Surrogate-model predictions

surrogate r²SCAN+rVV10 predicts that the tetragonal CoPt(001)/cubic Ca3SnO(100) interface (remark: this method failed a lab check: work of separation) has a work of separation W_sep of 1.41 J m-2.

surrogate r²SCAN+rVV10 predicts that the hexagonal Ti2AlC(0001)/hexagonal LiO(0001) interface (remark: this method failed a lab check: work of separation) has a work of separation W_sep of 10.87 J m-2.

surrogate r²SCAN+rVV10 gives P6/mmm ZrB2(10-11) on Amm2 BaTiO3(010) (remark: this method failed a lab check: work of separation) a work of separation W_sep of 1.64 J m-2.

surrogate r²SCAN+rVV10 gives Pm-3n V3Ge(110) on P213 RhSi(110) a work of separation W_sep of 5.14 J m-2.

surrogate r²SCAN+rVV10 gives the Al(001)/In2O3(0001) (corundum structure) interface (remark: this method failed a lab check: a work of adhesion's change between two substrates) a work of separation W_sep of 2.4 J m-2.

surrogate r²SCAN+rVV10 gives P6/mmm SrPd5(0001) on I4/mmm Ca4As2O(001) (remark: this method failed a lab check: work of separation) a work of separation W_sep of 2.25 J m-2.

surrogate r²SCAN+rVV10 gives the fcc Cu(100)/cubic Nb3Sn(110) interface a work of separation W_sep of 3.9 J m-2.

surrogate r²SCAN+rVV10 gives the hexagonal GaN(11-20)/pyroxene-type BiGaO3(010) interface a work of separation W_sep of 0.73 J m-2.

surrogate r²SCAN+rVV10 predicts that the cubic TaN(100)/cubic HfB12(110) interface has a work of separation W_sep of 3.53 J m-2.

surrogate r²SCAN+rVV10 predicts that the tetragonal ZrSiS(001)/pyrochlore Ca2Ta2O7(100) interface (remark: this method failed a lab check: work of separation) has a work of separation W_sep of 0.85 J m-2.

surrogate r²SCAN+rVV10 gives Fm-3m CaO(100) on I41/a SrZnF4(101) a work of separation W_sep of 1.01 J m-2.

surrogate r²SCAN+rVV10 predicts that the tetragonal Ti5Se4(100)/cubic MgAu(110) interface has a work of separation W_sep of 0.88 J m-2.

surrogate r²SCAN+rVV10 gives P42/nmc Nb4O5(100) on P63/mmc Nd(0001) a work of separation W_sep of 2.99 J m-2.

surrogate r²SCAN+rVV10 gives the orthorhombic YSi(111)/monoclinic MgV2O6(001) interface (remark: this method failed a lab check: work of separation) a work of separation W_sep of 1.67 J m-2.

surrogate r²SCAN+rVV10 predicts that the β-WP2(010)/β-KBiS2(11-20) interface (remark: this method failed a lab check: work of separation) has a work of separation W_sep of 0.5 J m-2.

surrogate r²SCAN+rVV10 gives the α-Ga(001)/trigonal BeF2(10-11) interface (remark: this method failed a lab check: work of separation) a work of separation W_sep of 0.46 J m-2.

surrogate r²SCAN+rVV10 predicts that the rhombohedral NiS(10-11)/cubic Ge(100) interface (remark: this method failed a lab check: work of separation) has a work of separation W_sep of 1.43 J m-2.

surrogate r²SCAN+rVV10 gives the rhombohedral Y2C(10-14)/β-K2SO4(001) interface (remark: this method failed a lab check: work of separation) a work of separation W_sep of 0.6 J m-2.

surrogate r²SCAN+rVV10 predicts that the cubic LaRu2(100)/hexagonal Mg(0001) interface has a work of separation W_sep of 2.42 J m-2.

surrogate r²SCAN+rVV10 predicts that R-3m Y2C(10-14) on R-3c NdAlO3(01-12) (remark: this method failed a lab check: work of separation) has a work of separation W_sep of 1.62 J m-2.

surrogate r²SCAN+rVV10 predicts that Fd-3m MgCu2(111) on R-3m Bi2Te2Se(0001) (remark: this method failed a lab check: work of separation) has a work of separation W_sep of 1.02 J m-2.

surrogate r²SCAN+rVV10 gives the hexagonal Zr(0001)/hexagonal Zr5Al3C(0001) interface a work of separation W_sep of 3.85 J m-2.

surrogate r²SCAN+rVV10 predicts that the δ-Ni2Si(001)/D03 LaMg3(100) interface has a work of separation W_sep of 3.03 J m-2.

surrogate r²SCAN+rVV10 gives F-43m ZnS(110) on I4/mmm Sr3Ti2O7(001) a work of separation W_sep of 0.46 J m-2.